Surrogate-model predictions

Compound & Functional & Remark & Result \\
\hline
orthorhombic ScAlN$_2$ (100) [wurtzite (11-20)] with a cubic ScAl$_3$ (111) overlayer & ML-estimated r2SCAN+rVV10 & this method failed a lab check: work of separation & work per unit area to separate the interface into two free surfaces 2.06 J/m² \\
hexagonal Ho (0001) with a body-centered cubic Nb (111) overlayer & ML-estimated r2SCAN+rVV10 & - & work per unit area to separate the interface into two free surfaces 3.37 J/m² \\
cubic MgPd (110) with a tetragonal NbP (101) overlayer & ML-estimated r2SCAN+rVV10 & - & work per unit area to separate the interface into two free surfaces 2.47 J/m² \\
I4/mcm Mo5Ge3(100) on P63/mmc BaNiO3(11-20) & ML-estimated r2SCAN+rVV10 & this method failed a lab check: work of separation & work per unit area to separate the interface into two free surfaces 2.03 J/m² \\
cubic GaAs (111)B with a cubic PbF$_2$ (111) overlayer & ML-estimated r2SCAN+rVV10 & - & work per unit area to separate the interface into two free surfaces 0.49 J/m² \\
I4/m Ti4O5(101) on I41md NbAs(001) & ML-estimated r2SCAN+rVV10 & - & work per unit area to separate the interface into two free surfaces 3.64 J/m² \\
chalcopyrite AgInTe$_2$ (001) with a CuAu-I-type MnPt (101) overlayer & ML-estimated r2SCAN+rVV10 & this method failed a lab check: work of separation & work per unit area to separate the interface into two free surfaces 1.43 J/m² \\
Fm-3m YH2(111) on Fm-3m MgSe(100) & ML-estimated r2SCAN+rVV10 & this method failed a lab check: work of separation & work per unit area to separate the interface into two free surfaces 0.8 J/m² \\
B3 AlSb (110) with a tetragonal W$_2$B (101) overlayer & ML-estimated r2SCAN+rVV10 & this method failed a lab check: work of separation & work per unit area to separate the interface into two free surfaces 2.6 J/m² \\
hexagonal NbB$_2$ (10$\bar{1}$1) with a hexagonal YCu$_5$ (10$\bar{1}$0) overlayer & ML-estimated r2SCAN+rVV10 & - & work per unit area to separate the interface into two free surfaces 2.82 J/m² \\
CuAu (101) on Mo$_5$Si$_3$ (101) & ML-estimated r2SCAN+rVV10 & this method has passed no lab check, and failed one on pairs that react & reversible work per unit area to separate the interface into two free surfaces 3.07 J/m² \\
B2 PrCd (110) with a cubic LaPt$_2$ (110) overlayer & ML-estimated r2SCAN+rVV10 & - & work per unit area to separate the interface into two free surfaces 2.66 J/m² \\
wurtzite-stannite Cu$_2$HgSiS$_4$ (010) with a body-centered cubic Ta (110) overlayer & ML-estimated r2SCAN+rVV10 & this method failed a lab check: work of separation & work per unit area to separate the interface into two free surfaces 2.68 J/m² \\
tetragonal Ba$_3$In$_2$O$_6$ (001) with a hexagonal LaGa$_2$ (10$\bar{1}$2) overlayer & ML-estimated r2SCAN+rVV10 & this method failed a lab check: work of separation & work per unit area to separate the interface into two free surfaces 1.34 J/m² \\
Au(001) on NbB(010) (CrB structure) & ML-estimated r2SCAN+rVV10 & this method has passed no lab check, and failed one on pairs that react & reversible work per unit area to separate the interface into two free surfaces 3.8 J/m² \\
rhombohedral InSe (0001) with a rhombohedral PdCoO$_2$ (0001) overlayer & ML-estimated r2SCAN+rVV10 & this method failed a lab check: work of separation & work per unit area to separate the interface into two free surfaces 1.78 J/m² \\